According to ML-r2SCAN, SrZn(SO₄)₂ (I4/m, #87) (at a temperature of 300 K) has a κ_L (isotopically pure) of 1.61 W/(m K).
According to ML-r2SCAN+rVV10, the (011) surface of Sc3BSe6 (Pnma) has a surface energy σ of 0.55 J/m².
According to ML-r2SCAN with HSE06's shift, amorphous Si7Ag8B64S21 (remark: a learned potential made the glass; this method failed a lab check) has an estimated Tauc optical gap of 2.19 eV.
According to ML-r2SCAN, the (010) facet of Li₂CaGa₁₂Ag₄ (Fmmm, #69) has a surface energy σ of 0.68 J/m².